Surrogate-model predictions

With ML-HSE06, we obtain for the P_O-N_i complex in InGaZnO4 [P2/m] (an ordered alloy) a pair binding energy at total charge +4 of 2.23 eV. With ML-predicted HSE06, we obtain for the Al_Ge-O_Ge pair in diamond-cubic Ge [Fd-3m] a complex binding energy with E_F at mid-gap of 1.38 eV. Calculations on the interstitial In atom in the +1 charge state in ZrSiO4 (zircon-type) with ML-predicted HSE06 yield a diffusion barrier of 0.22 eV. With ML-r2SCAN, we obtain for W_int, q = +3 in BeO [P63mc] (wurtzite) a migration barrier of 2.53 eV. Calculations on Cu on Hf's site next to a vacancy of O in monoclinic HfO2 with surrogate HSE06 yield a binding energy (positive if they attract) (Cu_Hf(-3) + v_O(0) → Cu_Hf–v_O(-3)) of 1.32 eV. Calculations on the first-neighbour pair formed by an extra Ga atom between lattice sites and Ge at a site normally held by Ga in β-Ga2O3 [C2/m] with ML-predicted HSE06 (remark: shallow levels aren't counted) yield a +4/+2 charge-state transition energy above the VBM of 3.11 eV. Calculations on a complex of As replacing a B atom and Ge on the B site in zinc-blende BAs with ML-estimated HSE06 yield a binding energy associated with As_B(0) + Ge_B(+1) → As_B–Ge_B(+1) of 0.04 eV. With ML-r2SCAN, we obtain for As_int(0) in diamond a hopping barrier for long-range diffusion of 4.44 eV. Calculations on Zr substituting for Al as a nearest neighbour of the Cr_i defect in wurtzite AlN with estimated HSE06 (remark: shallow levels aren't counted) yield a transition level above valence band (+3/+2) of 1.17 eV. Calculations on Ge in place of one Hf atom next to Y on the Zr site in Hf0.5Zr0.5O2 in hafnia's polar orthorhombic form, with Hf and Zr in alternate (001) planes with ML-estimated HSE06 (remark: shallow levels aren't counted) yield a -1/-3 transition level relative to the CBM (downward) of 1.17 eV. With ML-predicted HSE06, we obtain for the nearest-neighbour configuration of the Si_O substitutional defect and the Nb-on-Al substitution in alpha-Al2O3 a binding energy (attraction positive) for Nb_Al(-1) + Si_O(-2) → Nb_Al–Si_O(-3) of 0.59 eV. With ML-HSE06, we obtain for a nearest-neighbor pair of substitutional N on the Si sublattice and a B_Si substitution in 4H-SiC [P63mc] a pair binding energy (B_Si(-1) + N_Si(0) → B_Si–N_Si(-1)) of 0.27 eV. Calculations on the 0 state of mobile interstitial P in SiGe, ordered as zinc blende (the real alloy is random) with ML-predicted r2SCAN yield a hopping barrier for long-range diffusion of 0.64 eV. Calculations on interstitial N and a single N atom replacing O on neighbouring sites in monoclinic ZrO2 with ML-estimated HSE06 (remark: shallow levels aren't counted) yield a ε(-2/-3) referenced to the valence band edge of 3.92 eV. Calculations on Si on the N site next to a Na interstitial in beta-Si3N4 [P63/m] with ML-HSE06 yield a charge-neutral pair binding energy of 3.45 eV. With ML-predicted HSE06, we obtain for aluminum replacing a germanium atom paired with zinc at a germanium site in quartz-type GeO2 an association energy for Al_Ge(0) + Zn_Ge(+1) → Al_Ge–Zn_Ge(+1) of 1.24 eV.